A fitted model's guesses for possibly hypothetical materials (not calculations):

| crystal | symmetry | functional | width of hyperbolic range [eV] |
|---|---|---|---|
| Sc₃P₂Te | C2/m, monoclinic | ML-r²SCAN+rVV10 | 0.271 |
| U₂FeSi₅Rh₂ | Cm, monoclinic | ML-r²SCAN | 0.000 |
| BaMn2PdFe | P4/mmm | ML-r²SCAN | 0.000 |
| Ti₄Co₂Ni₂B₆Ru₄C | C2/c, monoclinic | ML-r²SCAN | 0.000 |